Predictions of a model fitted to DFT for real and hypothetical materials (not simulated directly).

Q: What does ML-HSE06 with spin–orbit coupling give for Si₀.₅₆₂₅Ge₀.₄₃₇₅/Si₀.₉₆₈₇₅Sn₀.₀₃₁₂₅ on a (001) Zn₀.₈₇₅Cd₀.₁₂₅Se substrate (remark: this method failed a lab check)?
A: The valence-band edge of Si₀.₅₆₂₅Ge₀.₄₃₇₅ above that of Si₀.₉₆₈₇₅Sn₀.₀₃₁₂₅ is 0.19 eV.

Task: estimate the ML-r²SCAN+rVV10 result for a tin (100) coating on zirconium nitride (001) (remark: this method failed a lab check).
Answer: work of interfacial separation per unit area 1.54 J/m^2

Q: What does ML-G0W0 with spin-orbit coupling give for Li2Sc4TaNbO12 (space group C2)?
A: The estimated electronic band gap is 5.78 eV.

Q: What does ML-r²SCAN+rVV10 give for amorphous Si73B18Al9 oxide (remark: a learned potential made the glass)?
A: The formation energy E_f is -2.91 eV/atom.

Task: estimate the ML-r²SCAN+rVV10 result for C₁₁H₁₇N₃O₃ (space group Pc, #7).
Answer: electron effective mass 7.7 m₀

Task: estimate the ML-hybrid DFT (HSE06) result for ordered CsSe₀.₅S₀.₅ (space group Cm, #8).
Answer: estimated electronic band gap 2.45 eV

Task: estimate the ML-r²SCAN+rVV10 result for SrLiCsCl₄(001) surface (space group P2₁/m, #11).
Answer: surface energy γ 0.22 J/m^2

Q: What does ML-r²SCAN+D3 give for amorphous Sb10Ge10Se80 (remark: a learned potential made the glass)?
A: The energy of formation is -0.05 eV/atom.

Q: What does ML-r²SCAN+rVV10 give for Bi₆VTi₃ (space group R3̄, #148)?
A: The shear modulus G is 34.3 GPa.

Task: estimate the ML-r²SCAN+rVV10 with HSE06 band edges result for Pa-3 ZnSe2(100) on Fm-3m LaP(100).
Answer: valence-band edge of ZnSe₂ above that of LaP -0.38 eV

Task: estimate the ML-DFT (r2SCAN) result for Si and Cu on each other's sites in Cu2TiSi4O12 (space group C2/m) (charge: 0).
Answer: defect formation energy E_form of a closely spaced antisite pair 3.66 eV

Q: What does ML-HSE06 with spin–orbit coupling give for InP₀.₄₃₇₅Sb₀.₅₆₂₅/In₀.₄₃₇₅Al₀.₅₆₂₅Sb on a (001) GaSb substrate (remark: this method failed a lab check)?
A: The valence-band edge of InP₀.₄₃₇₅Sb₀.₅₆₂₅ above that of In₀.₄₃₇₅Al₀.₅₆₂₅Sb is -0.12 eV.